These calculated values have been blurred a little, so none is exact

approximate HSE06 run on alpha-quartz GeO2, P_Ge-V_Ge complex (remark: P_Ge–v_Ge(-3) may not be converged; P_Ge–v_Ge can rearrange into a lower defect) finished: energy of the -1/-3 transition above the valence band top = 4 eV
approximate HSE06 run on β-Ga2O3 [C2/m], C_O substitution paired with a Mg_Ga substitution finished: reaction energy gain for C_O(+1) + Mg_Ga(-1) → C_O–Mg_Ga(0) = 0.24 eV
approximate HSE06 run on wurtzite AlN [P63mc], one Ca atom in place of a host Al atom next to substitutional Ca on the Al site finished: ε(-1/-2) referenced to the valence band edge = 2.02 eV
approximate HSE06 run on 4H-SiC [P63mc], boron on the silicon site finished: ε(0/-1) referenced to the valence band edge = 0.54 eV
approximate HSE06 run on low quartz (SiO2), Mg_Si-H_i complex (remark: the host may rearrange around Mg_Si–H_i(+2); the host may rearrange around Mg_Si(+1); a lower state of Mg_Si(+1) may be missing) finished: pair binding energy (Mg_Si(+1) + H_i(+1) → Mg_Si–H_i(+2)) = 1.54 eV
approximate r2SCAN run on rhombohedral YOF, Pd_i in the +2 charge state (remark: In r2SCAN the search met a form with two or more host atoms on other elements' sites, 2.6 eV under the path's top; The r2SCAN search in 96 sites also met a path whose top is at only about 2.2 eV) finished: hopping barrier for long-range diffusion (within the (0 0 1) plane) = 2.78 eV
approximate HSE06 run on bulk 2H-WSe2, Pd_int carrying total charge 0 finished: rate-limiting migration barrier (within the (0 0 1) plane) = 0.87 eV
approximate HSE06 run on 2H-WS2 [P63/mmc], C on S's site next to Ta on W's site finished: charge-conserving binding energy for C_S(-1) + Ta_W(-1) → C_S–Ta_W(-2) = -0.37 eV
approximate HSE06 run on θ-Al2O3, N_O-Si_Al pair finished: binding energy with the Fermi level at the conduction band's bottom = 0.69 eV
approximate r2SCAN run on CaF2 [Fm-3m], interstitial Ru atoms [+1], fluorite-type, unpaired electrons: 3 (remark: 1 of the search's elastic bands or relaxations gave no result, which could hide a lower path; r2SCAN's barrier changed by -0.36 eV from the smaller supercell to the larger, so it may not be converged in the cell's size) finished: migration enthalpy (in all three dimensions) = 2.89 eV
approximate HSE06 run on Si2N2O [Cmc21], vacancy of O next to interstitial H finished: location of ε(-1/-2) above the valence band edge = 6.58 eV
approximate HSE06 run on rutile TiO2 [P42/mnm], F on O's site next to F on O's site (remark: sensitive to the host's soft mode) finished: complex binding energy with E_F at the host's own trapped hole's level = -0.36 eV
approximate HSE06 run on wurtzite ZnO [P63mc], Mg_Zn-V_Zn complex finished: transition level above valence band (-1/-2) = 1.07 eV
approximate HSE06 run on silicon, B-on-Si substitution immediately neighbouring one In atom in place of a host Si atom finished: binding energy (positive if they attract) (B_Si(-1) + In_Si(0) + h⁺ → B_Si–In_Si(0)) = 0.54 eV
approximate HSE06 run on C [Fd-3m], S_C substitution next to substitutional silicon on the carbon sublattice finished: binding energy of the pair in charge state +1 = -0.94 eV
approximate HSE06 run on cubic Y2O3 [Ia-3], calcium on the yttrium site next to a hydrogen interstitial finished: transition level below conduction band (+1/0) = 5.41 eV
approximate r2SCAN run on ZrSiO4 [I41/amd], 0 state of substitutional S on the O sublattice diffusing with a O vacancy, zircon-type (remark: At the highest saddle the closed shell isn't the lowest electronic state) finished: migration barrier (in all three dimensions) = 3.95 eV
approximate HSE06 run on monoclinic HfO2, F at an interstitial site directly beside Zr occupying one Hf site (remark: Zr_Hf–F_i(+1) can rearrange into a lower defect; the host may rearrange around Zr_Hf–F_i(0); Zr_Hf–F_i can rearrange into a lower defect) finished: transition level above valence band (+1/0) = 0.28 eV
approximate HSE06 run on bixbyite In2O3 [Ia-3], F interstitial paired with substitutional C on the O site at nearest-neighbour distance (remark: C_O–F_i(+3) can rearrange into a lower defect; C_O–F_i(+3) may not be converged; C_O–F_i(+2) can rearrange into a lower defect) finished: location of ε(+3/+2) above the valence band edge = 2.36 eV
approximate r2SCAN run on Sc2O3, H_int with charge +1, bixbyite finished: activation energy for migration (in all three dimensions) = 0.94 eV
approximate HSE06 run on InGaZnO4 [P2/m], Zn_Ga-Zn_Ga pair, an ordered alloy finished: association energy for Zn_Ga(0) + Zn_Ga(0) → Zn_Ga–Zn_Ga(0) = 0.19 eV
approximate HSE06 run on hexagonal La2O3, nearest-neighbour pair of an empty O lattice site and Y at a site normally held by La finished: 0/-2 level, VBM-referenced = 5.12 eV
approximate r2SCAN run on TiSi2 [Fddd], Re_Ti-V_Ti pair, C54 (remark: In r2SCAN the search met a form with two or more host atoms on other elements' sites, 1.6 eV under the path's top) finished: activation energy for migration (in all three dimensions) = 5.34 eV
approximate HSE06 run on zinc-blende ZnSe, single N atom replacing Se and N at a site normally held by Se side by side (remark: the host may rearrange around N_Se–N_Se(+2)) finished: transition level above valence band (+2/-2) = 0.78 eV
approximate HSE06 run on monoclinic ZrO2 [P21/c], interstitial O next to interstitial O finished: -2/-4 level, VBM-referenced = 2.9 eV
approximate HSE06 run on zinc-blende GaAs, As on Ga's site next to In on Ga's site finished: binding energy when E_F lies at the valence band's top = 0.26 eV
approximate HSE06 run on wurtzite GaN [P63mc], nearest-neighbor pair of a F_i interstitial and substitutional manganese on the gallium sublattice (remark: Mn_Ga–F_i can rearrange into a lower defect; F_i can rearrange into a lower defect) finished: stabilization energy of the pair in Mn_Ga(-1) + F_i(-1) → Mn_Ga–F_i(-2) = -0.03 eV
approximate r2SCAN run on AlAs [F-43m], vacancy-mediated titanium diffusion, zinc-blende, on Al's site, paired with a vacancy of Al, charge -2 finished: rate-limiting migration barrier (in all three dimensions) = 1.96 eV
approximate HSE06 run on α-Ge, complex of a Ge vacancy and a H_i interstitial finished: binding energy with the Fermi level at mid-gap = 1.73 eV
approximate HSE06 run on beta-Si3N4, interstitial H next to interstitial H finished: E(0/-2) − E_VBM = 4.77 eV
approximate HSE06 run on bulk 2H-MoS2, C on S's site finished: position of the 0/-1 level above the VBM = 0.61 eV
approximate HSE06 run on HfSiO4 [I41/amd], B(i) in the -1 charge state, zircon-type finished: activation energy for migration (along [0 1 0]) = 1.38 eV